* hexagonal Co<sub>7</sub>Zn<sub>4</sub>Si<sub>3</sub> (P6<sub>3</sub>/m, No. 176): ML-r2SCAN mean interband ε2 from 800 to 2500 nm 37.3
* orthorhombic Ta<sub>8</sub>MoW<sub>7</sub>C<sub>12</sub>N<sub>4</sub> (Pmm2, No. 25): ML-r2SCAN mean interband ε2 from 800 to 2500 nm 21.7
* Ti2IrGa (F-43m): ML-r2SCAN mean interband ε2 from 800 to 2500 nm 9.9
* cubic Sc<sub>3</sub>Co<sub>6</sub>Cu<sub>2</sub> (Im-3m, No. 229): ML-r2SCAN mean interband ε2 from 800 to 2500 nm 47.0
* tetragonal Mn<sub>5</sub>Si<sub>2</sub>B (I4/mcm, No. 140): ML-r2SCAN mean interband ε2 from 800 to 2500 nm 36.1
* cubic Ti<sub>6</sub>MnHf (Pm-3, No. 200): ML-r2SCAN mean interband ε2 from 800 to 2500 nm 47.1
* trigonal PdPt<sub>2</sub> (P-3m1, No. 164): ML-r2SCAN mean interband ε2 from 800 to 2500 nm 62.4
* monoclinic Pt<sub>6</sub>Ir<sub>2</sub>Zn (C2/m, No. 12): ML-r2SCAN mean interband ε2 from 800 to 2500 nm 86.6
* trigonal La<sub>3</sub>Ag<sub>4</sub> (P-3m1, No. 164): ML-r2SCAN mean interband ε2 from 800 to 2500 nm 42.8
* NiRu3Ir12 (P-6m2): ML-r2SCAN mean interband ε2 from 800 to 2500 nm 81.1
* tetragonal Nb<sub>3</sub>Sn<sub>2</sub>N<sub>2</sub> (I4/mmm, No. 139): ML-r2SCAN mean interband ε2 from 800 to 2500 nm 37.0
* orthorhombic In<sub>4</sub>GaN (Immm, No. 71): ML-r2SCAN mean interband ε2 from 800 to 2500 nm 56.9
* TmLaAuGa (F-43m): ML-r2SCAN mean interband ε2 from 800 to 2500 nm 37.8
* trigonal LaNiIn<sub>3</sub> (P-31m, No. 162): ML-r2SCAN mean interband ε2 from 800 to 2500 nm 33.3
* rhombohedral Sr<sub>2</sub>PtAu<sub>4</sub>Al<sub>5</sub> (R3, No. 146): ML-r2SCAN mean interband ε2 from 800 to 2500 nm 42.5
* tetragonal Co<sub>2</sub>RhAl<sub>3</sub> (P4/mmm, No. 123): ML-r2SCAN mean interband ε2 from 800 to 2500 nm 27.0
* orthorhombic ScRh<sub>3</sub>O (Cmcm, No. 63): ML-r2SCAN mean interband ε2 from 800 to 2500 nm 41.8
* TiTaLi3 (Cmcm): ML-r2SCAN mean interband ε2 from 800 to 2500 nm 42.1
* monoclinic Ni<sub>3</sub>MgAs<sub>8</sub> (C2/m, No. 12): ML-r2SCAN mean interband ε2 from 800 to 2500 nm 32.9
* Sc4LaI3 (P4/mmm): ML-r2SCAN mean interband ε2 from 800 to 2500 nm 18.9
* hexagonal Mg<sub>3</sub>RhAl<sub>3</sub>P<sub>2</sub> (P-62m, No. 189): ML-r2SCAN mean interband ε2 from 800 to 2500 nm 9.6
* tetragonal VNi<sub>2</sub>Al<sub>3</sub> (P4/mmm, No. 123): ML-r2SCAN mean interband ε2 from 800 to 2500 nm 36.2
* hexagonal La<sub>3</sub>Co<sub>2</sub>In<sub>4</sub> (P6<sub>3</sub>/mmc, No. 194): ML-r2SCAN mean interband ε2 from 800 to 2500 nm 35.8
* Mn₂VGaW₃C₂ (#225): ML-r2SCAN mean interband ε2 from 800 to 2500 nm 46.9
* tetragonal YbCu<sub>2</sub>Rh<sub>2</sub> (I4/mmm, No. 139): ML-r2SCAN mean interband ε2 from 800 to 2500 nm 44.2
* monoclinic VCu<sub>2</sub>TeSe<sub>2</sub> (C2/m, No. 12): ML-r²SCAN+rVV10 mean interband ε2 from 800 to 2500 nm 8.9
* tetragonal Hf<sub>5</sub>Pa<sub>6</sub>Si<sub>3</sub>W<sub>2</sub>N<sub>12</sub> (I4<sub>1</sub>/amd, No. 141): ML-r2SCAN mean interband ε2 from 800 to 2500 nm 30.7
* tetragonal LiFe (P4/nmm, No. 129): ML-r2SCAN mean interband ε2 from 800 to 2500 nm 23.5
* monoclinic TaMo<sub>5</sub>N<sub>9</sub> (Cm, No. 8): ML-r2SCAN mean interband ε2 from 800 to 2500 nm 7.5
* tetragonal LaCaZr<sub>2</sub>O (P4/mmm, No. 123): ML-r2SCAN mean interband ε2 from 800 to 2500 nm 32.9
* tetragonal ZrTiIrMn (P4mm, No. 99): ML-r2SCAN mean interband ε2 from 800 to 2500 nm 43.2
* hexagonal Ti<sub>4</sub>ZnC<sub>2</sub>Bi (P-6m2, No. 187): ML-r2SCAN mean interband ε2 from 800 to 2500 nm 42.4